According to ML-DFT-r2SCAN, ordered Sr₀.₁₂₅Ca₀.₈₇₅In₂Bi₂ in Amm2 has a predicted band gap of 0.00 eV.
According to ML-r²SCAN+rVV10, the Hf-Mg-Cu-Bi compound Hf₂Mg₃Cu₃Bi₇ in P1̄ has a predicted band gap of 0.00 eV.
At the ML-DFT-r2SCAN level, the Sc-Pa-Zn-Ga compound Sc₇PaZn₂Ga₆ in Fmmm shows a predicted band gap of 0.00 eV.
At the ML-r²SCAN+rVV10 level, TeSeO₄ in Pmc2₁ shows a predicted band gap of 3.44 eV.
According to ML-DFT-r2SCAN, the cobalt scandium oxide CoSc₄O₇ in Cm has a predicted band gap of 1.35 eV.
At the ML-DFT-r2SCAN level, the K-Rh-Sn compound KRhSn in Pnma shows a predicted band gap of 0.00 eV.
At the ML-r²SCAN+U level, Ba₄CaZnW₂O₁₂ in R3̄ shows a predicted band gap of 3.58 eV.
At the ML-DFT-r2SCAN level, the Cu-Pt-Ga compound Cu₂PtGa in P4/mmm shows a predicted band gap of 0.00 eV.
According to ML-rev-vdW-DF2, the magnesium zinc indium selenide MgZn₁₀InSe₄ in Pm has a predicted band gap of 0.00 eV.
According to ML-DFT-r2SCAN, ordered Sn₀.₅Ge₀.₅ in P2/m has a predicted band gap of 0.00 eV.
At the ML-DFT-r2SCAN level, Zr₃Sc₂Ta₂In₂N₇ in P3̄m1 shows a predicted band gap of 0.00 eV.
At the ML-DFT-r2SCAN level, the cadmium thallium arsenide Cd₄TlAs₃ in R3̄m shows a predicted band gap of 0.00 eV.